formula & method & remark & barrier height for holes going from the film to the substrate [eV] \\
\hline
cubic SrS(100) grown on orthorhombic Si$_2$N$_2$O(100), fit 2 & ML-r2SCAN+rVV10 with HSE06 band edges & - & 1.6 \\
orthorhombic Sc$_2$Se$_3$(001) grown on cubic ScPtSb(110) & ML-r2SCAN+rVV10 with HSE06 band edges & - & -1.2 \\
tetragonal Ba$_2$CaWO$_6$(110) grown on cubic C(100) & ML-r2SCAN+rVV10 with HSE06 band edges & - & -2.0 \\
monoclinic SrBi$_2$O$_4$(100) grown on monoclinic BiO$_2$(001) & ML-r2SCAN+rVV10 with HSE06 band edges & - & 1.0 \\
monoclinic NdS$_2$(100) grown on hexagonal ZnS(10$\bar{1}$0) [4H polytype] & ML-r2SCAN+rVV10 with HSE06 band edges & 4f levels left out & 0.4 \\
P42/mnm TiO2(101) on R-3m RbPrSe2(10-11) & ML-r2SCAN+rVV10 with HSE06 band edges & 4f levels left out & -1.7 \\
trigonal SnS$_2$(0001) grown on antifluorite Be$_2$C(111) & ML-r2SCAN+rVV10 with HSE06 band edges & - & -1.7 \\
Pmn21 Cu2HgSiS4(010) on Immm CsO(010) & ML-r2SCAN+rVV10 with HSE06 band edges & - & -0.9 \\
orthorhombic ScAlO$_3$(100) grown on SiC(110) [F$\bar{4}$3m] & ML-r2SCAN+rVV10 with HSE06 band edges & - & -2.9 \\
rhombohedral B$_6$As(10$\bar{1}$1) grown on cubic SrS(100) & ML-r2SCAN+rVV10 with HSE06 band edges & - & 0.7 \\
orthorhombic GeSe(100) grown on zircon-type HfSiO$_4$(100) & ML-r2SCAN+rVV10 with HSE06 band edges & - & 4.2 \\
Pbam PbZrO3(001) on P63/mmc BN(0001) & ML-r2SCAN+rVV10 with HSE06 band edges & - & 0.8 \\
orthorhombic Ag$_2$GeS$_3$(010) grown on cubic ZnTe(111)B & ML-r2SCAN+rVV10 with HSE06 band edges & - & -0.4 \\
R-3 ZnTiO3(10-14) on Fdd2 Au2O3(110) & ML-r2SCAN+rVV10 with HSE06 band edges & - & -0.9 \\
I-42m Zr3GeO8(101) on 6H SiC(0001)B & ML-r2SCAN+rVV10 with HSE06 band edges & - & -2.7 \\
orthorhombic ThS$_2$(001) grown on zircon-type HfSiO$_4$(101) & ML-r2SCAN+rVV10 with HSE06 band edges & - & 2.9 \\
F-43m CuBr(110) on R-3 MnTiO3(01-12) & ML-r2SCAN+rVV10 with HSE06 band edges & - & 0.9 \\
tetragonal Ba$_2$ZnN$_2$(001) grown on cubic MgAl$_2$O$_4$(110) & ML-r2SCAN+rVV10 with HSE06 band edges & - & 4.3 \\
orthorhombic OsAs$_2$(101) grown on orthorhombic K$_2$SO$_4$(001) & ML-r2SCAN+rVV10 with HSE06 band edges & - & 3.4 \\
cubic CdTe(100) grown on cubic SrTiO$_3$(100) & ML-r2SCAN+rVV10 with HSE06 band edges & - & 2.5 \\
cubic Li$_2$Te(111) grown on orthorhombic GeSe(100) & ML-r2SCAN+rVV10 with HSE06 band edges & - & -0.2 \\
tetragonal TmOI(001) grown on trigonal La$_2$O$_3$(0001), fit 2 & ML-r2SCAN+rVV10 with HSE06 band edges & 4f levels left out & -0.4 \\
P42/mnm MgF2(101) on R-3m KTbS2(0001) & ML-r2SCAN+rVV10 with HSE06 band edges & 4f levels left out & -7.2 \\
P21/m HfSe3(001) on Fd-3m Ge(100) & ML-r2SCAN+rVV10 with HSE06 band edges & - & -0.6 \\
monoclinic ZrO$_2$(11$\bar{1}$) grown on cubic Mg$_3$NF$_3$(100) & ML-r2SCAN+rVV10 with HSE06 band edges & - & -1.1 \\
γ-Mg$_2$GeO$_4$(110) grown on tetragonal Cu$_2$HgSiTe$_4$(110) & ML-r2SCAN+rVV10 with HSE06 band edges & - & -3.3 \\
trigonal SrMg$_2$N$_2$(0001) grown on orthorhombic GeAsSe(001) & ML-r2SCAN+rVV10 with HSE06 band edges & - & 1.3 \\
Pm-3m Ca3SnO(110) on Cmcm InPO4(001), fit 3 & ML-r2SCAN+rVV10 with HSE06 band edges & - & 3.9 \\
orthorhombic Tl$_2$BeF$_4$(100) grown on B3 AlSb(111)B & ML-r2SCAN+rVV10 with HSE06 band edges & - & -3.2 \\
β-BiF$_3$(010) grown on rhombohedral Bi$_2$Te$_3$(0001) & ML-r2SCAN+rVV10 with HSE06 band edges & - & -3.9 \\
trigonal Pr$_2$O$_2$S(01$\bar{1}$1) grown on tetragonal Ba$_3$TiS$_5$(001) & ML-r2SCAN+rVV10 with HSE06 band edges & 4f levels left out & -1.3 \\
trigonal La$_2$O$_2$S(01$\bar{1}$1) grown on orthorhombic CaH$_2$(100) & ML-r2SCAN+rVV10 with HSE06 band edges & - & -0.5 \\